Throughout this document, values are a machine-learned model's estimates of what the named functional would produce, not calculations or measurements. Some random noise has been added.

The complex binding energy (neutral defects, energy released on pairing) obtained with ML-predicted HSE for a complex of substitutional iron on the lanthanum site and a cobalt interstitial in rhombohedral AlLaO3 is 2.6 eV.
For Br on Se's site next to interstitial Zr in 2H-WSe2 (P63/mmc), the ML-predicted HSE pairing energy for neutral defects (energy released on pairing) is -0.1 eV.
ML-predicted HSE association energy for neutral pair from neutral constituents (isolated defects minus complex) for a titanium–gold defect pair (Tiᵢ–Auᵢ) in GaSb (gallium antimonide): 1.00 eV.
Checked the ML-predicted HSE complex binding energy for neutral defects (energy cost of separating the pair) for an aluminum–zirconium defect pair (Alᵢ–Zrᵢ) in hexagonal La₂O₃ (P3̄m1, no. 164) and got -0.19 eV.
If you need the binding energy Eb (neutral pair from neutral constituents, positive = bound) for a nearest-neighbor Sb_N–Fe_i pair in wurtzite GaN (P6_3mc), ML-predicted HSE gives about 0.68 eV.
For Ag at an interstitial site adjacent to As on a lattice site in cubic diamond (carbon), ML-predicted HSE gives the binding energy E_b for neutral defects (positive means attraction) as 1.9 eV.
ML-predicted HSE puts the neutral complex binding energy for a defect pair in 1L WS2 with one chlorine atom adsorbed on the sheet next to the Se_S substitutional defect at 0.8 eV.
Here the E_bind (neutral defects, energy cost of separating the pair) for a titanium dopant on a zinc site neighboring the scandium interstitial in wurtzite zinc(II) oxide is given by ML-predicted HSE as about -0.2 eV.
For substitutional beryllium on the Mo site with one gold atom adsorbed on the sheet as its nearest neighbour in 1L MoSe2 (remark: all defects neutral), we find the ML-predicted HSE pairwise binding energy to be about 2.06 eV.
The ML-predicted HSE prediction for the pairing energy (neutral defects, energy cost of separating the pair) of the complex formed by a Bi dopant on an O site and Zn at an interstitial site (Bi_{O}–Zn_{i}) in cubic scandia is 2.70 eV.
When the 1NN complex of zirconium occupying one W site with an added titanium atom on top of the layer in 1L WSe2 is treated with ML-predicted HSE, the pair stabilization energy (energy saved by combining two neutral defects into a neutral complex) is 2.3 eV.
The Eb for neutral pair from neutral constituents (> 0 is attractive) that ML-predicted HSE assigns to the Si-W pair (Si_Al–W_i) in aluminum arsenide (AlAs) is about 0.1 eV.
